Estimates, from a fitted model

For each compound: ML-estimated energy gap [electron volts]; ML-estimated Debye temperature θ_D [K]
ScAsSe$_{4}$ = 1.28 200
PbTiS$_{3}$ = 0.91 220
Zn$_{0.05}$Ga$_{0.97}$Sb$_{0.95}$Te$_{0.03}$ = 0.75 260
KAlTe2O6 [Pnma] = 4.32 310
In$_{2}$Rb$_{2}$SeS$_{3}$ = 2.96 180
Na₀.₃SmP₂Au₀.₇S₆ = 2.25 230
RhH9Br3N3 = 2.44 240
As$_{0.24}$P$_{0.76}$ = 0.27 280